Values estimated by a neural network for materials that may not exist

Mg3SrSiN4 (space group I41/a, tetragonal), Co_Si, in the growth that favours it most
functional: ML-r2SCAN with HSE06 band edges
remark: further charges may be stable
defect formation energy at mid-gap: 1.81 eV

Ba2Bi2O5 (space group P21/c), interstitial H, in the growth that favours it most
functional: ML-r2SCAN with HSE06 band edges
remark: further charges may be stable
defect formation energy at mid-gap: 0.14 eV

Al4B6O15 (space group R3), F on O's site, in the growth that favours it most
functional: ML-r2SCAN with HSE06 band edges
remark: further charges may be stable
defect formation energy at mid-gap: 1.51 eV

W3Hf5O19 (space group P-1, triclinic), V_Hf, in the growth that favours it most
functional: ML-r2SCAN with HSE06 band edges
remark: further charges may be stable
defect formation energy at mid-gap: 5.36 eV

HfSe2 (hafnium diselenide) (space group P-3m1, trigonal), P_Se, in the growth that favours it most
functional: ML-r2SCAN+rVV10 with HSE06 band edges
remark: further charges may be stable
defect formation energy at mid-gap: 0.92 eV

BeSiP2 (space group I-42d, tetragonal), N_Si, in the growth that favours it most
functional: ML-r2SCAN with HSE06 band edges
remark: further charges may be stable
defect formation energy at mid-gap: 3.90 eV

Sr5ZnO6 (space group C2/m), Li on Zn's site, in the growth that favours it most
functional: ML-r2SCAN with HSE06 band edges
remark: further charges may be stable
defect formation energy at mid-gap: -0.39 eV

SrSiO3 (strontium metasilicate) (space group C2/c, monoclinic), H_i
functional: an ML model of the study of a defect (r2SCAN, against HSE06's band edges)
remark: further charges may be stable
formation energy of the defect with the Fermi level at mid-gap, under growth conditions that favour it: 1.12 eV

ScIn3O6 (space group R-3, rhombohedral), In_i, in the growth that favours it most
functional: ML-r2SCAN with HSE06 band edges
remark: further charges may be stable
defect formation energy at mid-gap: 0.67 eV

Zr3Ga4O12 (space group P4/nbm, tetragonal), Zr_i, in the growth that favours it most
functional: ML-r2SCAN with HSE06 band edges
remark: further charges may be stable
defect formation energy at mid-gap: 1.59 eV

SiP (silicon phosphide) (space group Cmc21, orthorhombic), Se_P, in the growth that favours it most
functional: ML-r2SCAN+rVV10 with HSE06 band edges
remark: further charges may be stable
defect formation energy at mid-gap: 0.86 eV

Sb8Te3S9 (space group P-1), S on Sb's site, in the growth that favours it most
functional: ML-r2SCAN+rVV10 with HSE06 band edges
remark: further charges may be stable
defect formation energy at mid-gap: 1.07 eV

MgTe (space group R3m), Mg vacancy, in the growth that favours it most
functional: ML-r2SCAN+rVV10 with HSE06 band edges
remark: further charges may be stable
defect formation energy at mid-gap: 1.32 eV

Ga2InTe3 (space group C2/m, monoclinic), Ni_i, in the growth that favours it most
functional: ML-r2SCAN+rVV10 with HSE06 band edges
remark: further charges may be stable
defect formation energy at mid-gap: 1.29 eV

Mg3Se2S (space group Cc, monoclinic), V_Se, in the growth that favours it most
functional: ML-r2SCAN+rVV10 with HSE06 band edges
remark: further charges may be stable
defect formation energy at mid-gap: 1.44 eV

AlGaCu2O4 (space group P-3m1, trigonal), Fe_Al, in the growth that favours it most
functional: ML-r2SCAN with HSE06 band edges
remark: further charges may be stable
defect formation energy at mid-gap: 0.29 eV